{"compound": "TiSn7O16", "space_group": "Immm", "system": "interstitial H", "method": "ML-DD-RSH-CAM", "remark": "further charges may be stable", "(+1/0) donor level above the valence band [eV]": 3.79}
{"compound": "Au2La", "space_group": "R3", "method": "ML-r2SCAN", "room-temperature resistivity [μΩ-cm]": 54}
{"compound": "Pm-3m KMgF3(100) on Fd-3m MgAl2O4(110)", "method": "ML-r²SCAN+rVV10", "remark": "this method failed a lab check", "work of interfacial separation [J/m²]": 1.17}
{"compound": "SnIn5Pt3", "space_group": "C2/c", "method": "ML-r2SCAN", "unscreened plasma frequency [eV]": 6.14}
{"compound": "Ga2Zn6O9", "space_group": "P-31m", "method": "ML-HSEsol", "high-frequency dielectric constant": 4.09}
{"compound": "Mg3BeS4", "space_group": "R3m", "system": "(11-20) surface", "method": "ML-r2SCAN", "VBM depth below vacuum [eV]": 6.36}
{"compound": "MgP2O6", "space_group": "C2/c", "system": "(010) surface, from the bulk band edges", "method": "ML-r2SCAN", "VBM depth below vacuum [eV]": 10.11}
{"compound": "Be3Pt/a-Al2O3 gate stack", "method": "ML-r2SCAN", "remark": "a learned potential made the glass; this method failed a lab check", "effective workfunction Φ_eff [eV]": 3.94}
{"compound": "SrN2O6", "space_group": "P-31m", "method": "ML-HSE06", "high-frequency dielectric constant": 2.52}
{"compound": "LuZrIn2", "space_group": "R-3m", "system": "(10-14) surface", "method": "ML-r2SCAN", "surface energy [J/m²]": 1.16}
{"compound": "AlNaTeS", "space_group": "Imm2", "method": "ML-HSE06", "predicted VBM–CBM gap [eV]": 3.27}
{"compound": "GdLaLi2O4", "space_group": "I-42m", "method": "ML-HSE06", "predicted VBM–CBM gap [eV]": 5.42}
{"compound": "a-Te52S22Ga19Ge7", "method": "ML-r2SCAN", "remark": "a learned potential made the glass", "static dielectric constant ε_0": 21.8}
{"compound": "LuGa2Cu3", "space_group": "P6/mmm", "system": "(11-21) surface", "method": "ML-r²SCAN+rVV10", "work function [eV]": 4.27}
{"compound": "Nd2O2Te(101)/LuVO4(100) heterojunction", "method": "ML-r²SCAN+rVV10 with HSE06 band edges", "remark": "4f levels left out", "VBM of Nd2O2Te relative to LuVO4 [eV]": 3.84}
{"compound": "a-AlOxNy (N/(N+O) = 0.13)", "method": "ML-r2SCAN", "remark": "a learned potential made the glass", "static dielectric constant ε_0": 8.8}
{"compound": "AgBS2", "space_group": "I-42d", "method": "ML-r2SCAN", "electronic contribution to the dielectric constant from r2SCAN": 7.12}
{"compound": "Sc15P2Se2S5", "space_group": "C2/m", "system": "S/P site exchange, charge: 0", "method": "ML-r²SCAN+rVV10", "total energy change on exchanging the positions of two nearby atoms [eV]": 0.68}
{"compound": "TaLi7O6", "space_group": "R3", "system": "chlorine-for-oxygen substitution (ClO)", "method": "ML-r²SCAN with HSE06 band edges", "remark": "further charges may be stable", "(+1/0) donor level above the valence band [eV]": 5.17}
{"compound": "Nb3K3Si2O13", "space_group": "P-62c", "system": "vacant oxygen site (VO), growth conditions giving the lowest defect formation energy", "method": "ML-r²SCAN with HSE06 band edges", "remark": "further charges may be stable", "defect formation energy at mid-gap [eV]": -2.02}
{"compound": "Mo2Nd2KCs3N7", "space_group": "Cmcm", "method": "ML-r2SCAN", "heat of formation [eV per atom]": -0.86}
{"compound": "Sn3GeBiSe9", "space_group": "Cm", "system": "(110) slab", "method": "ML-r²SCAN+rVV10", "surface energy [J/m²]": 0.28}
{"compound": "P-4m2 Ga2AsP(100) [zincblende (110)] on P-43m Cu3TaSe4(100)", "method": "ML-r²SCAN+rVV10 with HSE06 band edges", "VBM of Ga2AsP relative to Cu3TaSe4 [eV]": 0.37}
{"compound": "PtSe2 monolayer contacted by PtTe", "method": "ML-r²SCAN+rVV10", "unrelaxed work of separation W_sep [J/m²]": 0.35}